Estimates, from a fitted model

# ML-estimated high-frequency dielectric constant; ML-estimated formation enthalpy [eV/atom]; ML-estimated static dielectric constant; ML-estimated volume modulus [GPa]
Al0.12PGa0.342Ag0.038In0.5 9.1 -0.42 12 74
HoSbO4 3.79 -2.7 14 167
TmGd2IO4 4.39 -3.5 14 85
Mg0.056Zr0.056Ga0.888W0.05N0.95 5.4 -0.73 12 182
ScMnAsO 9.0 -2.0 20 82
MnBi0.1Sb1.9Te4 30.2 -0.25 90 29.6
Pt0.92Se0.99Te0.01 13.9 -0.30 16 85
AlSbTeO2 6.7 -1.7 21 40.5
Ta2GeS6 13.1 -0.9 43 44.8
Fe0.8Cu0.2Cr2Se4 13.5 -0.62 17 65
Ag1.2Na0.8ZnMnO4 5.5 -1.5 12 109
RbBiTe2 11.7 -0.61 32 27.6
La0.56Hf0.44O1.9 4.29 -3.9 23 171
Sn3As4 21.6 -0.10 31 48.1
CrNi2Pb2O9 5.2 -1.3 12 92
As4Se10 8.3 -0.08 12 13.6
Ca2ZnAs2 8.9 -1.0 16 53
La0.608Nd0.032In0.13Ga0.23N 7.2 -1.2 29 122
Si3P4 [P6_3/m] 10.0 -0.23 13 64
TmTaO4 (thulium tantalate) 4.31 -3.6 17 169